Properties predicted by machine learning for materials that may not exist (not calculations):

| Formula | Method | Remark | Predicted Tauc-plot optical bandgap [eV] |
|---|---|---|---|
| non-crystalline Te40Se60 (at.%) | ML-r²SCAN with HSE06's shift | a learned potential made the glass; this method failed a lab check | 0.83 |
| amorphous Sb26Ga13Ge25Zr36 | ML-r²SCAN with HSE06's shift | a learned potential made the glass; this method failed a lab check | 1.85 |
| non-crystalline Bi0.74B0.19La0.07O0.75N0.5 | ML-r²SCAN with HSE06's shift | a learned potential made the glass; this method failed a lab check | 2.36 |
| amorphous Sn82In18 oxide | ML-r²SCAN with HSE06's shift | a learned potential made the glass; this method failed a lab check | 2.14 |
| non-crystalline As14Sb32Te9Se45 (at.%) | ML-r²SCAN with HSE06's shift | a learned potential made the glass; this method failed a lab check | 1.13 |
| non-crystalline (Al2O3)0.246(SiO2)0.462(Li2O)0.215(B2O3)0.077 | ML-r²SCAN with HSE06's shift | a learned potential made the glass; this method failed a lab check | 6.44 |
| amorphous Si78Ca15W7 oxynitride with 87% N | ML-r²SCAN with HSE06's shift | a learned potential made the glass; this method failed a lab check | 3.77 |
| amorphous P46As17S37 | ML-r²SCAN with HSE06's shift | a learned potential made the glass; this method failed a lab check | 1.77 |
| non-crystalline Ge11P45Se44 (at.%) | ML-r²SCAN with HSE06's shift | a learned potential made the glass; this method failed a lab check | 1.51 |
| non-crystalline Al26Te15S59 (at.%) | ML-r²SCAN with HSE06's shift | a learned potential made the glass; this method failed a lab check | 1.41 |
| non-crystalline Ge7Sb17Te10Se66 (at.%) | ML-r²SCAN with HSE06's shift | a learned potential made the glass; this method failed a lab check | 1.20 |
| non-crystalline Zr0.58B0.42O1.049N0.494 | ML-r²SCAN with HSE06's shift | a learned potential made the glass; this method failed a lab check | 3.69 |
| non-crystalline Si0.6Zr0.35B0.05O1.158N0.545 | ML-r²SCAN with HSE06's shift | a learned potential made the glass; this method failed a lab check | 3.96 |
| non-crystalline Si0.7Al0.3O0.722N0.752 | ML-r²SCAN with HSE06's shift | a learned potential made the glass; this method failed a lab check | 5.15 |
| non-crystalline La0.92Hf0.08O1.139N0.267 | ML-r²SCAN with HSE06's shift | a learned potential made the glass; this method failed a lab check | 3.14 |
| amorphous Sb22Ga78 | ML-r²SCAN with HSE06's shift | a learned potential made the glass; this method failed a lab check | 0.61 |